This document contains no calculations or measurements, only machine-learned estimates of what each named method would give. Some random noise has been added.

With exchange and correlation described by estimated HSE06, the binding energy (neutral pair relative to its separate neutral parts, positive if bound) for the Cr interstitial paired with one Co atom in an interstitial position at nearest-neighbour distance in anatase TiO2 is about 0.65 eV.
This section concerns O at an interstitial site immediately neighbouring the Cu_La substitutional defect in La2O3 (P-3m1), whose neutral complex binding energy in estimated HSE06 is about -0.4 eV.
At the estimated HSE06 level, the neutral-state binding energy for the Ta interstitial in the first coordination shell of the Ag_i defect in InGaZnO4 is about 0.18 eV.
In the estimated HSE06 description of the Ni interstitial trapped at a vacant Ga site in zinc-blende GaSb, the complex binding energy (sum of the two neutral formation energies minus that of the neutral pair) is 2.19 eV.
Entry for the Bi-on-O substitution with a single H atom replacing O as its nearest neighbour in Ga2O3: estimated HSE06 binding energy (separated minus paired, all defects neutral) = -0.1 eV.
The value we adopt for the estimated HSE06 pair binding energy (energy of the isolated neutral defects minus that of the neutral pair) of P at a site normally held by Te and the Cl interstitial in adjacent positions in the zinc-blende CdTe lattice is 0.60 eV.
We report the estimated HSE06 pairing energy (isolated neutral defects minus neutral pair, positive if bound) for Si substituting for Se adjacent to a single vanadium adatom in monolayer WSe2 as 1.53 eV.
Density functional theory with estimated HSE06 puts the binding energy (drop in energy from two distant neutral defects to one neutral pair) for the 1NN complex of Ni at an interstitial site with the Pd interstitial in bixbyite In2O3 at 1.4 eV.
Question: For an extra Mo atom between lattice sites and substitutional Nb on the Si site side by side in SiC (P63mc) (remark: all defects neutral), what is the binding energy in estimated HSE06? Answer: 1.6 eV.
The defect-pair binding energy (all species neutral, positive for attraction) obtained with estimated HSE06 for a single Ba atom replacing Zn paired with an interstitial Ag atom at nearest-neighbour distance in zinc-blende ZnS is about 0.94 eV.
The predicted pair binding energy (energy of the isolated neutral defects minus that of the neutral pair) for Na occupying one Ti site paired with Bi on the Ti sublattice at nearest-neighbour distance in TiO2 (I41/amd), using estimated HSE06, is 3.05 eV.
Estimated HSE06 pair binding energy (energy of the isolated neutral defects minus that of the neutral pair) for the nearest-neighbour pair of one Nb atom in an interstitial position and a single Ni interstitial in GaP: about 0.9 eV.
The predicted pair binding energy (energy of the isolated neutral defects minus that of the neutral pair) for Ba on the W sublattice and one Sn atom in place of a host W atom on neighbouring sites in WS2 (P63/mmc), using estimated HSE06, is 0.94 eV.
Estimated neutral-pair binding energy for the nearest-neighbour configuration of Ni at an interstitial site and a single Ni interstitial in InP (estimated HSE06): about 0.70 eV.
The estimated HSE06 result for the pair binding energy of the first-neighbour pair formed by Pd on the Al sublattice and substitutional vanadium on the Al site in AlAs (remark: all defects neutral) is 1.1 eV.
If you need the pair binding strength (energy by which the neutral pair lies below its separate neutral constituents) for the nearest-neighbour configuration of an extra Fe atom between lattice sites and a single H interstitial in rutile TiO2, estimated HSE06 gives 0.0 eV.
